Predictions of a model fitted to DFT for materials that may not exist.

| formula | case | functional | solution enthalpy referenced to the pure solute element [eV] |
|---|---|---|---|
| Nb | isolated Cu solute atom | ML-DFT-r2SCAN | 0.46 |
| Cu | isolated Se solute atom | ML-DFT-r2SCAN | 0.71 |